Output of a DFT surrogate for known or invented materials.

non-crystalline ZrLaGeOx (Zr:La:Ge = 42:40:18) was studied in ML-r²SCAN+rVV10 (remark: a learned potential made the glass), where its elastic modulus equals 99 GPa.
Within ML-DFT (r2SCAN), Re₂GdSm₆B₃O₂₂ (P2₁/c, no. 14) is found to have a low-frequency dielectric constant of 18.
A (010) slab of Au₂Rh₃Bi₁₀Sr₆ (Cmc2₁, no. 36) was studied in ML-r²SCAN+rVV10, where its surface formation energy equals 0.7 J/m^2.
Within ML-DFT (r2SCAN), W₃Ca₂Si₄ (P2₁/c, no. 14) is found to have a free-carrier plasma frequency of 2.0 eV.
Within ML-hybrid DFT (HSE06), Ga₁₀MgO₁₆ (R3̄m, no. 166) is found to have an estimated band-gap energy of 4.2 eV.
Within ML-DFT (r2SCAN), LaKSi (Pnma, no. 62) is found to have a mean linear CTE at room temperature of 17 ppm/K.
Within ML-DFT (r2SCAN), sulfur in tantalum at 900 K is found to have a grain boundary segregation free energy of -2.3 eV.
Within ML-r²SCAN+rVV10, Dy₃Nd (P6₃/mmc, no. 194) is found to have a rigidity modulus of 24 GPa.
RuTc₂Th₆S₁₈ (Pnma, no. 62) was studied in ML-r²SCAN+U, where its estimated band-gap energy equals 0.7 eV.
Within ML-r²SCAN with hybrid band edges, a-Dy₀.₈Zr₀.₂O₁.₃₇N₀.₁₅ in contact with GaN (remark: a learned potential made the glass; this method failed a lab check; 4f levels left out) is found to have a conduction-band offset ΔEc (insulator relative to the semiconductor) of 1.4 eV.
Within ML-hybrid DFT (HSE06), a (103) slab of SrSb₂O₆ (Pnma, no. 62) (from the bulk band edges) is found to have a VBM depth below vacuum of 8.0 eV.
Within ML-r²SCAN+rVV10, paired K-on-Be and Be-on-K antisites in BeK₂Se₂ (Ibam, no. 72) (charge: 0) is found to have a site-exchange energy for two neighboring atoms of 3.4 eV.
PtSe₂ monolayer/AuAl₂(111) was studied in ML-r²SCAN+rVV10 with HSE06 band edges (remark: this method failed a lab check), where its Schottky barrier to the conduction band equals 0.9 eV.
Within ML-hybrid DFT (HSE06), a (1̄11) slab of K₂Al₂O₉P₂ (P1̄, no. 2) (from the bulk band edges) is found to have a VBM depth below vacuum of 8.3 eV.
Within ML-HSE06 + spin-orbit coupling, Si0.03125Ge0.96875/GaAs0.1875P0.8125 on Si0.625Ge0.375(001) (remark: this method failed a lab check) is found to have a ΔEv (first layer relative to the second layer) of 1.0 eV.
Within ML-r²SCAN+rVV10, non-crystalline Al–Ge–Sb–Se (30 at.% Al, 16 at.% Ge, 28 at.% Sb and 26 at.% Se) (remark: a learned potential made the glass) is found to have an elastic modulus of 49 GPa.